Machine-learning estimates, not calculations

{"compound": "rhombohedral YOF", "system": "Pd_i in the +2 charge state", "method": "ML-r2SCAN", "migration barrier [eV]": 1.92}
{"compound": "hafnon, HfSiO4", "system": "0 state of W_int", "method": "estimated r2SCAN", "rate-limiting migration barrier [eV]": 1.08}
{"compound": "fluorite-type CoSi2", "system": "Ag_Si–V_Si pair", "method": "surrogate r2SCAN", "migration barrier [eV]": 1.85}
{"compound": "TiO2", "system": "Mn in interstitial configuration in the +3 charge state, rutile", "method": "ML-estimated HSE06", "migration energy [eV]": 0.98}
{"compound": "ZnS", "space_group": "F-43m", "system": "Ge_i carrying total charge 0, zinc-blende", "method": "ML-r2SCAN", "migration energy [eV]": 0.71}
{"compound": "InGaZnO4", "system": "Nb interstitial carrying total charge +3, ordered crystalline", "method": "ML-HSE06", "migration barrier [eV]": 1.2}
{"compound": "SiC", "system": "As(i) in charge state 0, 3C", "method": "ML-r2SCAN", "diffusion barrier [eV]": 1.74}
{"compound": "In2O3", "system": "Ta_In + V_In complex, q = -1, bixbyite", "method": "ML-estimated HSE06", "diffusion barrier [eV]": 3.17}